Estimated by a model fitted to DFT

o-hafnium oxide (space group Pca2₁), arsenic-for-hafnium substitution neighboring a magnesium-for-hafnium substitution | surrogate hybrid DFT (HSE06) (remark: shallow levels aren't counted) | trap depth Ec − Et (1−/3−) 2.41 eV